Machine-learning estimates, not calculations

Calculations on tetragonal TiGa<sub>3</sub>(112) on top of fcc Ni(110) with estimated r2SCAN+rVV10 yield a work of separation of 4.28 J m⁻².
Calculations on I41/amd YSi2(103) on P-3m1 SrMg2Sb2(0001) with estimated r2SCAN+rVV10 (remark: this method failed a lab check: work of separation) yield a work of separation of 0.72 J m⁻².
Calculations on C15 NdMg<sub>2</sub>(110) on top of orthorhombic CsCuO(100) with estimated r2SCAN+rVV10 (remark: this method failed a lab check: work of separation) yield a work of separation of 1.03 J m⁻².
Calculations on P63/mmc Be(0001) on P63mc Ru7B3(10-10) with estimated r2SCAN+rVV10 yield a work of separation of 4.71 J m⁻².
Calculations on Cmcm YSi(111) on Pnnm NiSb2(110) with estimated r2SCAN+rVV10 yield a work of separation of 2.18 J m⁻².
With estimated r2SCAN+rVV10, we obtain for orthorhombic YGe(010) on top of tetragonal Sn(110) a work of separation of 1.66 J m⁻².
With estimated r2SCAN+rVV10, we obtain for Pm-3m LuMg(110) on Pm-3m MgPd(100) a work of separation of 3.97 J m⁻².
With estimated r2SCAN+rVV10, we obtain for orthorhombic CaAg(111) on top of orthorhombic Ba<sub>3</sub>P<sub>4</sub>(100) (remark: this method failed a lab check: work of separation) a work of separation of 1.2 J m⁻².
Calculations on C2/c Nb2O5(100) on Fm-3m K2Se(111) with estimated r2SCAN+rVV10 yield a work of separation of 0.39 J m⁻².
Calculations on tetragonal TaO<sub>2</sub>(100) on top of tetragonal NbP(101) with estimated r2SCAN+rVV10 yield a work of separation of 1.45 J m⁻².
Calculations on cubic MgSe(100) on top of cubic BaZrO<sub>3</sub>(110) with estimated r2SCAN+rVV10 yield a work of separation of 0.93 J m⁻².
With estimated r2SCAN+rVV10, we obtain for MoSi2-type TaNi<sub>2</sub>(001) on top of trirutile MgTa<sub>2</sub>O<sub>6</sub>(100) (remark: this method failed a lab check: work of separation) a work of separation of 1.41 J m⁻².
Calculations on fcc Rh(110) on top of perovskite CaSnO<sub>3</sub>(010) with estimated r2SCAN+rVV10 (remark: this method failed a lab check: work of separation) yield a work of separation of 2.21 J m⁻².
With estimated r2SCAN+rVV10, we obtain for monoclinic MoO<sub>2</sub>(100) on top of cubic TiIr<sub>3</sub>(111) a work of separation of 2.84 J m⁻².
Calculations on B2 TbMg(100) on top of α-CdP<sub>2</sub>(100) with estimated r2SCAN+rVV10 (remark: this method failed a lab check: work of separation) yield a work of separation of 2.26 J m⁻².
Calculations on rock-salt ThP(100) on top of cubic Ag<sub>3</sub>PO<sub>4</sub>(100) with estimated r2SCAN+rVV10 (remark: this method failed a lab check: work of separation) yield a work of separation of 2.35 J m⁻².
Calculations on BaSnF6 (11-20) on HfS2 (0001) with estimated r2SCAN+rVV10 yield a work of separation of 0.23 J m⁻².
Calculations on antifluorite Na<sub>2</sub>Te(110) on top of chalcopyrite ZnSnSb<sub>2</sub>(110) with estimated r2SCAN+rVV10 yield a work of separation of 0.55 J m⁻².
With estimated r2SCAN+rVV10, we obtain for tetragonal MgSiAs<sub>2</sub>(101) on top of cubic TiPtGe(100) a work of separation of 1.93 J m⁻².
Calculations on ferroelectric orthorhombic HfO<sub>2</sub>(110) on top of orthorhombic BaZnF<sub>4</sub>(010) with estimated r2SCAN+rVV10 yield a work of separation of 1.2 J m⁻².
With estimated r2SCAN+rVV10, we obtain for bcc W(100) on top of orthorhombic CaBr<sub>2</sub>(110) (remark: this method failed a lab check: work of separation) a work of separation of 0.75 J m⁻².
With estimated r2SCAN+rVV10, we obtain for cubic Ir<sub>3</sub>Ge<sub>7</sub>(110) on top of monoclinic Ta<sub>2</sub>O<sub>5</sub>(100) (remark: this method failed a lab check: work of separation) a work of separation of 0.83 J m⁻².
Calculations on trigonal TiTe<sub>2</sub>(0001) on top of orthorhombic TlI(001) with estimated r2SCAN+rVV10 (remark: this method failed a lab check: work of separation) yield a work of separation of 0.28 J m⁻².
With estimated r2SCAN+rVV10, we obtain for trigonal Tm<sub>2</sub>O<sub>2</sub>S(0001) on top of rhombohedral RbTbSe<sub>2</sub>(0001) a work of separation of 0.23 J m⁻².
With estimated r2SCAN+rVV10, we obtain for Cmcm YGe(001) on Fddd BaAu2P4(001) (remark: this method failed a lab check: work of separation) a work of separation of 1.85 J m⁻².
Calculations on cubic Sr<sub>3</sub>SnO(100) on top of cubic HoTl(110) with estimated r2SCAN+rVV10 yield a work of separation of 1.41 J m⁻².
With estimated r2SCAN+rVV10, we obtain for hexagonal Tb(0001) on top of rhombohedral RbLaO<sub>2</sub>(0001) (remark: this method failed a lab check: work of separation) a work of separation of 0.13 J m⁻².
Calculations on cubic CoSi<sub>2</sub>(111) on top of cubic LaMg(110) with estimated r2SCAN+rVV10 yield a work of separation of 2.95 J m⁻².
With estimated r2SCAN+rVV10, we obtain for trigonal Sc<sub>2</sub>C(01-11) on top of tetragonal Zr<sub>2</sub>Ni(101) a work of separation of 2.65 J m⁻².
Calculations on orthorhombic Ag<sub>2</sub>SiO<sub>3</sub>(011) on top of rhombohedral Sr<sub>2</sub>NI(10-14) with estimated r2SCAN+rVV10 yield a work of separation of 1.45 J m⁻².
Calculations on cubic YH<sub>2</sub>(111) on top of tetragonal Ni<sub>2</sub>B(211) with estimated r2SCAN+rVV10 yield a work of separation of 2.62 J m⁻².
With estimated r2SCAN+rVV10, we obtain for I4/mcm AgAuF4(100) on Fm-3m AgCl(100) a work of separation of 0.58 J m⁻².